Estimates, from a fitted model

# ML-estimated lattice constant a [Å]; ML-estimated hardness [GPa]; ML-estimated melting point [K]; ML-estimated bulk modulus [GPa]
Mg2Er3As3O14 (R-3m, #166), 8.3 7.2 1724 124
magnesium gadolinium oxide Mg2GdO2 (P-3m1, #164), 3.67 5.9 2160 111
Sb2W3Hf2 (I213, #199), 8.2 7.3 2229 179
P-421m Ca2MgTi2O7, 6.24 8 1812 142
barium indium oxide BaInO (P213, #198), 5.61 2.8 1431 50
Mn9Pt31 intermetallic (P4/m, #83), 4.86 2.5 1842 227
R-3m Yb2Al17, 9.5 3.2 1160 78
NdSbPt (F-43m, #216), 6.6 4.7 1866 112